According to ML-r2SCAN meta-GGA, Mg9Zr14Ni14Ir in P4/mmm has a D(EF) with spin-orbit interaction of 0.62 per eV per atom.